Estimates only: a machine-learned model predicted what each named method would give, and no value below is a calculation or measurement. Some random noise has been added.

In the ML-r2SCAN meta-GGA description of the Ni(111)/LiTaO3(11-20) interface after the addition of 4.9 atoms of Ti per square nanometre (remark: not checked against measurements), the work of separation is 1.5 J/m².
Entry for a film of Bi(0001) on CoSi2(111) with Zr at a coverage of 1.29 ML at the interface (remark: this method has passed no lab check, and failed one on pairs that react): ML-r²SCAN+rVV10 impurity-modified work of separation = 2.65 J/m².
The ML-r2SCAN meta-GGA prediction for the segregation energy (final minus initial energy as the dopant leaves the semiconductor interior for the best interface site) of an extra W atom between lattice sites sitting between the Er film and the Si(001) surface (remark: an idealized interface) is -2.3 eV.
With exchange and correlation described by ML-r2SCAN meta-GGA, the dopant segregation energy for an interface between Tl (hcp) and Ge(111) containing substitutional Se on the Ge site (remark: an idealized interface) is -2.47 eV.
With the ML-r2SCAN meta-GGA functional, the relaxed separation energy per unit area for a film of Sr(111) on N-terminated Ta2N(-12-11) with 4.9 atoms of C per square nanometre at the interface (remark: not checked against measurements) works out to 1.60 J/m².
Result for interstitial Al held at the Se3V complex in diamond-cubic Ge (Fd-3m), ML-HSE06 hybrid DFT level, capture energy (drop in energy on adding one neutral interstitial to the neutral cluster): 2.8 eV.
